Approximate values: calculated results with some random noise added.

Based on approximate r²SCAN+rVV10 with HSE06 band edges, the barrier height for holes going from Mo0.25W0.75Se2 to HfSSe for a vertical HfSSe/Mo0.25W0.75Se2 heterostructure of monolayers (remark: this method failed a lab check: barrier for holes) is estimated at 0.80 eV.
[approximate DFT (r2SCAN)] The interfacial segregation energy relative to bulk In0.5Ga0.5P for substitutional N on the P site at the In0.5Al0.5P/In0.5Ga0.5P(001) interface (2D concentration of 1.55×10¹⁴ atoms per cm²) is about -0.61 eV.
According to approximate DFT (r2SCAN), the segregation energy per defect for a Σ5(310) grain boundary in W with Si for its roomy atom equals -0.8 eV.
This section concerns the single-layer Bi2Se3/Cd(10-10) interface, whose work of adhesion W_adh for rigid separation in approximate r²SCAN+rVV10 is about 0.49 J m⁻².
As for Pd_i migration in diamond-cubic carbon (Fd-3m, q=0), the energy barrier for three-dimensional migration with approximate DFT (r2SCAN) comes out at about 3.89 eV.
Q: What is the approximate r²SCAN+rVV10 with HSE06 band edges n-type barrier height for a tetragonal MoSi2(110)/trigonal BaMg2As2(0001) Schottky contact (remark: this method failed a lab check: a barrier's change between two metals on one substrate)? A: 0.05 eV.
The approximate hybrid DFT (HSE06) functional places the trap level Et − Ev (-/2-) for the tungsten-carbon pair (W_Hf–C_O) in hafnium zirconate (Pc, long-range-ordered alloy) at 4.68 eV.
The entry for C on P's site next to interstitial H in zinc-blende InP (F-43m) records the approximate hybrid DFT (HSE06) pair binding energy for neutral pair from neutral constituents (> 0 is attractive) as 3.09 eV.
In the case of the antimony-aluminum pair (Sb_Sn–Al_Sn) in rutile tin(IV) oxide (P42/mnm), the pair binding energy for (Al_Sn-Sb_Sn) (q = 0) from Al_Sn (q = -1) + Sb_Sn (q = +1) (> 0 is attractive) from approximate PBE0 is 0.2 eV.
The approximate PBE0 prediction for the pair binding energy for (Ge_Si-Hf_Si) (q = -2) from Ge_Si (q = -2) + Hf_Si (q = 0) (> 0 is attractive) of Ge on Si's site next to Hf on Si's site in β-Si3N4 (P63/m) is 1.14 eV.
The approximate hybrid DFT (HSE06) pair binding energy for n-type limit, EF = Ec (> 0 is attractive) for Nb on Ti's site next to a vacancy of Ti in anatase TiO2 (I41/amd) is about 0.7 eV.
Estimated energy barrier for three-dimensional migration for S_i migration in zincblende zinc monoselenide (F-43m, q=0) (approximate DFT (r2SCAN)): about 0.17 eV.
Entry for Sn on Zn's site next to Sn on Zn's site in wurtzite ZnO (P63mc) (remark: at or just beyond a band edge in HSE06): approximate hybrid DFT (HSE06) trap depth Ec − Et (2+/0) = -0.2 eV.
The p-type barrier height obtained with approximate r²SCAN with HSE06 band edges for crystalline IrW on amorphous HfSiO4 (remark: a learned potential made the glass; doubtful) is 4.30 eV.
The approximate hybrid DFT (HSE06) number for the pair binding energy for EF = Ev + Eg/2 (> 0 is attractive) of the phosphorus-arsenic pair (P_Ge–As_Si) in zincblende SiGe (long-range-ordered alloy) (remark: As_Si–P_Ge can rearrange into a lower defect) is about -0.15 eV.
[approximate hybrid DFT (HSE06)] The segregation energy from bulk Si for N in place of Ge or Si at the interface of Si0.75Ge0.25 on Si(110) (1.19×10¹⁴ per cm²) (remark: another sort of site lies lower; the alloy is an ordered stand-in) is -0.22 eV.
The approximate r²SCAN+rVV10 with HSE06 band edges result for the barrier height for holes going from AlGaAs2 to SrHfO3 of P-4m2 AlGaAs2(100) [zincblende (110)] on Pnma SrHfO3(001) is about 4.0 eV.
